Li2AuZn in F-43m was studied in ML-r2SCAN meta-GGA, where its K_0 equals 62 GPa.
Within ML-HSE06 hybrid DFT, Fe2SBr2 in No. 63 is found to have an estimated E_g of 2.41 eV.
Within ML-r²SCAN+rVV10, non-crystalline Al–Si–O–N (19.6 at.% Al, 19.6 at.% Si, 45.7 at.% O and 15.2 at.% N) (remark: a learned potential made the glass) is found to have a ΔE_f of -2.54 eV per atom.
The (061) face of Sr4LaYSc2O10 in No. 21 was studied in ML-DFT (PBEsol), where its IP equals 4.28 eV.